Surrogate-model predictions for possibly hypothetical materials.

BaCaS2 [Fd-3m, #227]
functional: ML-r²SCAN
predicted electronic band gap: 2.5 eV

K0.5Na0.5Ta0.25Nb0.75O3/KTaO3 on SrZr0.5Sn0.5O3(001)
functional: an ML model of a dielectric-dependent hybrid + spin-orbit coupling
remark: this method failed a lab check
barrier height for electrons going from K0.5Na0.5Ta0.25Nb0.75O3 to KTaO3: 0.5 eV

Ba6RuCu [P-31c, #163], barium vacancy (V_Ba) diffusion, path: the easiest
functional: ML-r2SCAN on a learned potential's paths
diffusion barrier: 0.4 eV

amorphous Si0.68Ta0.19Al0.13O1.213N0.545
functional: ML-r²SCAN
remark: a learned potential made the glass
low-frequency dielectric constant: 8